| crystal | space group | system | method | formation energy E_f [eV] |
|---|---|---|---|---|
| Rb2BOsO5 | P3_1, No. 144 | V_O (q = 0) center, under oxygen-rich conditions | ML-r2SCAN | 3.34 |
| P3Zn2Si | P4_132, No. 213 | V_Zn (q = 0) center, under zinc-rich conditions | ML-r2SCAN | 2.08 |